MgCo2Al6O12 (I4_1/amd, #141) was studied in ML-r²SCAN, where its mean electron effective mass equals 4.2 electron masses.
Within ML-r2SCAN with HSE06's shift, amorphous Si65Al24Fe11 oxide (remark: a learned potential made the glass; this method failed a lab check) is found to have a predicted Tauc gap of 4.94 eV.
Within ML-r²SCAN, CaGa4Rh (F-43m, #216) is found to have a bulk modulus of 86 GPa.
a film of Fm-3m InTe(100) on P-4m2 Si3Ge(112) [diamond structure (110)] was studied in ML-r2SCAN+rVV10 with HSE06 band edges (remark: this method failed a lab check), where its electron barrier equals 0.51 eV.
a MoRe2Pt7(100) slab (Fmm2, #42) was studied in ML-RPBE, where its adsorption energy of H by RPBE equals -0.45 eV.
Within ML-HSE06, Ca11CdTe12 (P4/mmm) is found to have a formation energy of -1.72 eV per atom.
Within ML-QSGW, OsRhAu (Fdd2, #43) is found to have a predicted band gap of 0.26 eV.
Within ML-r2SCAN+rVV10, MgHBr (2L) (remark: this method failed a lab check) is found to have a work of separation of 0.219 J/m².
Within ML-r²SCAN, a-ZrO2 with a MgC metal gate (remark: a learned potential made the glass) is found to have a unrelaxed work of separation of 2.49 J/m².
Within ML-r²SCAN, crystalline Lu on amorphous HfSiO4 with 4.5 O/nm² between them (remark: a learned potential made the glass; this method failed a lab check) is found to have an effective work function of 3.66 eV.
Within ML-HSE06, the (100) surface of Ag8Sb5As3S16 (P1) (from the bulk band edges) is found to have an ionization potential of 5.91 eV.
Ba8IrAu3 (C222, #21) was studied in ML-r²SCAN, where its plasma frequency equals 1.79 eV.
Within ML-r2SCAN+rVV10 with HSE06 band edges, the Cu3Au(111)/X1 oxyorthosilicate-type La2SiO5(100) interface is found to have an electron barrier of 3.01 eV.
Mn4Rh8GaSi3 (R-3m, #166) was studied in ML-r²SCAN, where its plasma frequency equals 4.01 eV.
Within ML-r2SCAN+rVV10, Ta(111)/monolayer Bi2Se3 is found to have a unrelaxed work of separation of 5.85 J/m².
Ba3Cr2TaO9 (Ama2, #40) was studied in ML-r2SCAN+U, where its mean electron effective mass equals 5.6 electron masses.
Within ML-r2SCAN+rVV10 with HSE06 band edges, a film of Fm-3m Au(111) on Ia-3 Y2O3(110) (remark: this method failed a lab check) is found to have an electron barrier of 3.13 eV.
Within ML-r²SCAN, Sr3Ni4Zn4 (Immm) is found to have a bulk modulus of 61 GPa.
Ba5Pm2Hg2PdAu3 (P-6m2) was studied in ML-r²SCAN, where its shear modulus equals 10.6 GPa.
Within ML-r²SCAN, a CaCu2Zn10(101) slab (P4/mnc, #128) is found to have a work function of 3.95 eV.
a Mg3Cd2Te5(11-20) slab (R3m, #160) (from the bulk band edges) was studied in ML-HSE06, where its ionization potential equals 5.93 eV.
Within ML-r2SCAN+U, MnGa2MoO6 (C2/c) is found to have a hole mass of 6.9 m_e.
Within ML-r2SCAN+rVV10, K2BaSiTe4 (I-42m) is found to have a mean electron effective mass of 0.44 electron masses.
Within ML-r2SCAN+rVV10, the W(110)/rutile-type RuO2(100) interface (remark: this method failed a lab check) is found to have a work of separation of 4.52 J/m².